Estimates only: a machine-learned model predicted what each named method would give, and no value below is a calculation or measurement. Some random noise has been added.

At the surrogate HSE06 level, the pair binding energy (energy of the isolated neutral defects minus that of the neutral pair) for a defect pair in germanium with the V_Ge defect next to Y at a site normally held by Ge is about 3.2 eV.
With the surrogate r2SCAN functional, the interfacial dopant segregation energy for Mg at a site normally held by Si at the interface that SiGe(110) forms with Hf5Ge3 (remark: an idealized interface) works out to -2.2 eV.
Next is a layer of Sn(100) on a substrate of LaOBr(001) (matlockite structure) with 1.1e15 B atoms per square centimetre sandwiched between them (remark: not checked against measurements), where surrogate r2SCAN puts the relaxed separation energy per unit area at about 0.0 J/m².
Checked the surrogate HSE06 interstitial trapping energy for the Li_i defect bound to a cluster of two Sb substituted next to a vacancy in germanium (remark: all defects neutral) and got 1.82 eV.
The predicted relaxed separation work (lower of the values for leaving the impurity on the film or on the substrate) for a layer of Os(0001) on a substrate of Pt-ended delafossite-type PtCoO2(0001) with 10.4 atoms/nm² of O sandwiched between them (remark: not checked against measurements), using surrogate r2SCAN, is 2.4 J/m².
Surrogate HSE06 binding energy (separated minus paired, all defects neutral) for a pair of adjacent defects in wurtzite GaN comprising the Si-on-Ga substitution and Pt on the Ga sublattice: 1.0 eV.
Entry for Cr at an interstitial site at an interface site in the La3In (relaxed from COD 1538828)/Si(001) stack (remark: an idealized interface): surrogate r2SCAN segregation energy (final minus initial energy as the dopant leaves the semiconductor interior for the best interface site) = -2.4 eV.
With exchange and correlation described by surrogate HSE06, the pair binding energy for the nearest-neighbour pair of the V_Al defect and a single H interstitial in rhombohedral LaAlO3 (remark: all defects neutral) is about 5.6 eV.
In surrogate r2SCAN, the segregation energy (negative when the best interface site is more stable than a site inside the semiconductor) associated with one N atom in an interstitial position at an interface site in the RhSb/Si(001) stack (remark: an idealized interface) is -2.1 eV.
Going by surrogate HSE06, the binding energy (energy released when two neutral defects form a neutral pair) for the Ge_Si substitutional defect and one Ag atom in place of a host Si atom in adjacent positions in the HfSiO4 lattice should be 0.0 eV.
Surrogate r2SCAN relaxed work of separation (impurity left on the energetically preferred surface) for a layer of Pt(111) on a substrate of B-ended ReB2(0001) (rhenium diboride structure) with an amount of H equivalent to 3/4 ML sandwiched between them (remark: not checked against measurements): about 2.0 J/m2.
Note that the surrogate HSE06 association energy (energy released on pairing, with all species neutral) for one P atom in place of a host O atom paired with Al on the Sc sublattice at nearest-neighbour distance in Sc2O3 is 0.7 eV.
